MoRaO₄ in #88 was studied in ML-DFT-r2SCAN, where its C13 equals 42 GPa.
Ba2N2S in C2/c was studied in ML-r²SCAN+rVV10, where its C13 equals 32 GPa.
Within ML-DFT-r2SCAN, Y2Co4ZnP3 in P-4m2 is found to have a C13 of 112 GPa.
Ba2SrAu2 in P4/mbm was studied in ML-DFT-r2SCAN, where its C13 equals 23 GPa.
Within ML-DFT-r2SCAN, MnB₂Br₈ in #142 is found to have a C13 of 6 GPa.
RhHfSc₄ in #123 was studied in ML-DFT-r2SCAN, where its C13 equals 57 GPa.
Within ML-DFT-r2SCAN, Cu₃Be₄Fe in #123 is found to have a C13 of 115 GPa.
Zn₅CoY₆ in #71 was studied in ML-DFT-r2SCAN, where its C13 equals 38 GPa.
Within ML-DFT-r2SCAN, CoInBN in #129 is found to have a C13 of 112 GPa.
Within ML-DFT-r2SCAN, Pd₈Fe₂Si in #12 is found to have a C13 of 130 GPa.
YB₂Si₂C in #123 was studied in ML-DFT-r2SCAN, where its C13 equals 50 GPa.
Pd₃NaP₂ in #187 was studied in ML-DFT-r2SCAN, where its C13 equals 87 GPa.
Within ML-DFT-r2SCAN, Pt₉Pd₂TcGa₃Mg₃ in #129 is found to have a C13 of 155 GPa.
Within ML-r²SCAN+rVV10, C5H5NO3SZn in P21/c is found to have a C13 of 14 GPa.
Within ML-r²SCAN+rVV10, Hg2TeSe in R3m is found to have a C13 of 34 GPa.
Within ML-DFT-r2SCAN, RhCoScP₂ in #119 is found to have a C13 of 131 GPa.
Within ML-r²SCAN+rVV10, Ag₃Dy₂CsSe₅ in #63 is found to have a C13 of 32 GPa.
Within ML-DFT-r2SCAN, Be₂Ti₄C₅ in #119 is found to have a C13 of 111 GPa.
Within ML-DFT-r2SCAN, SnGa₂Os₉ in #123 is found to have a C13 of 227 GPa.
Within ML-r²SCAN+rVV10 and r²SCAN, AlHg₂AgSe₄ in #121 is found to have a C13 of 52 GPa.
Cs₂HgCl₄ (cesium tetrachloromercurate) in #11 was studied in ML-r²SCAN+rVV10, where its C13 equals 10 GPa.
Ba₄SbAg₅ in #174 was studied in ML-DFT-r2SCAN, where its C13 equals 21 GPa.
Sr(PF₆)₂ (strontium hexafluorophosphate) in #2 was studied in ML-r²SCAN+rVV10, where its C13 equals 15 GPa.
C₇H₄N₂O₂Se in #4 was studied in ML-r²SCAN+rVV10, where its C13 equals 10 GPa.
Within ML-r²SCAN+U and HSE06, BaFeCo2AgF11 in P-1 is found to have a C13 of 41 GPa.
IrSF in #14 was studied in ML-DFT-r2SCAN, where its C13 equals 71 GPa.
Rh₂Co₂SrBaC₄ in #139 was studied in ML-DFT-r2SCAN, where its C13 equals 49 GPa.
CdNi₂Sc₈ in #166 was studied in ML-DFT-r2SCAN, where its C13 equals 49 GPa.
Within ML-DFT-r2SCAN, SrTiGa₂O₆ in #148 is found to have a C13 of 52 GPa.
Al₂Pt₉Y in #123 was studied in ML-DFT-r2SCAN, where its C13 equals 183 GPa.
Within ML-DFT-r2SCAN, In₂Co₃Mg₂ in #160 is found to have a C13 of 36 GPa.
Within ML-DFT-r2SCAN, Y₄MgNiB₂Rh₆ in #115 is found to have a C13 of 99 GPa.